Gd$_3$Si$_5$ deposited on c-BN(001) was studied in ML-r²SCAN with HSE06 band edges (remark: this method failed a lab check; 4f levels left out), where its electron barrier equals 3.37 eV.